Estimated by a model fitted to DFT

Formula, Space group, System, Functional, Remark, Result
HfO2, P21/c, "W migration by the interstitial mechanism, monoclinic, charge +1", ML-r2SCAN, -, migration energy 3.09 eV
monoclinic ZrO2, -, Mg_Zr-Nb_Zr complex, ML-estimated HSE06, shallow levels aren't counted, E_C − ε(-1/-2) 0.97 eV
4H-SiC, -, boron substituting for silicon next to a nickel interstitial, ML-HSE06, -, complex binding energy with E_F at the valence band's top 1.77 eV
β-Si3N4, -, "substitutional gallium on the nitrogen sublattice next to an extra, interstitial silicon atom", ML-predicted HSE06, shallow levels aren't counted, "+3/+2 level, VBM-referenced 0.4 eV"